Surrogate-model predictions

ML-estimated r²SCAN+rVV10 run on film of B13C2(01-12) on Ba3SiO5(110) (remark: this method failed a lab check: work of separation) finished: work per unit area to separate the interface into two free surfaces = 2.46 J/m^2
ML-estimated r²SCAN+rVV10 run on film of ZrRu(100) on GeAsSe(001) (remark: this method failed a lab check: work of separation) finished: work per unit area to separate the interface into two free surfaces = 2.86 J/m^2
ML-estimated r²SCAN+rVV10 run on film of Nb(110) on RbDyS2(11-20) (remark: this method failed a lab check: work of separation) finished: work per unit area to separate the interface into two free surfaces = 1.68 J/m^2
ML-estimated r²SCAN+rVV10 run on film of Cu3TaS4(100) on SrTiN2(001) finished: work per unit area to separate the interface into two free surfaces = 1.28 J/m^2
ML-estimated r²SCAN+rVV10 run on film of Nb2GaC(10-10) on K2PtCl6(110) (remark: this method failed a lab check: work of separation) finished: work per unit area to separate the interface into two free surfaces = 1.5 J/m^2
ML-estimated r²SCAN+rVV10 run on Bi(0001) on TiAl-ended Ti3AlC(111) (antiperovskite structure) (remark: this method has passed no lab check, and failed one on pairs that react) finished: reversible work per unit area to separate the interface into two free surfaces = 1.45 J/m^2
ML-estimated r²SCAN+rVV10 run on film of Zr2Se(010) on ZnCl2(100) (remark: this method failed a lab check: work of separation) finished: work per unit area to separate the interface into two free surfaces = 1.61 J/m^2
ML-estimated r²SCAN+rVV10 run on film of Nb3Te(111) on CaHCl(001) (remark: this method failed a lab check: work of separation) finished: work per unit area to separate the interface into two free surfaces = 0.61 J/m^2
ML-estimated r²SCAN+rVV10 run on film of BaBiO3(111) on LiI(110) finished: work per unit area to separate the interface into two free surfaces = 0.74 J/m^2
ML-estimated r²SCAN+rVV10 run on film of Pb2ZrTiO6(110) [perovskite (100)] on BaH2(100) finished: work per unit area to separate the interface into two free surfaces = 1.71 J/m^2
ML-estimated r²SCAN+rVV10 run on film of Pt(111) on ZnO2H2(001) (remark: this method failed a lab check: work of separation) finished: work per unit area to separate the interface into two free surfaces = 1.37 J/m^2
ML-estimated r²SCAN+rVV10 run on I4/mmm In(001) on R-3m Bi2GeTe4(0001) (remark: this method failed a lab check: work of separation) finished: work per unit area to separate the interface into two free surfaces = 0.41 J/m^2
ML-estimated r²SCAN+rVV10 run on film of Ti3SiC2(0001) on ZrB2(10-11) finished: work per unit area to separate the interface into two free surfaces = 3.97 J/m^2
ML-estimated r²SCAN+rVV10 run on film of PtS(101) on SnTe(100) finished: work per unit area to separate the interface into two free surfaces = 1.04 J/m^2
ML-estimated r²SCAN+rVV10 run on I4mm BaSrTi2O6(100) [perovskite (110)] on R3m MoS2(0001) finished: work per unit area to separate the interface into two free surfaces = 0.39 J/m^2
ML-estimated r²SCAN+rVV10 run on film of BeTe(110) on Ta2O5(100) finished: work per unit area to separate the interface into two free surfaces = 0.6 J/m^2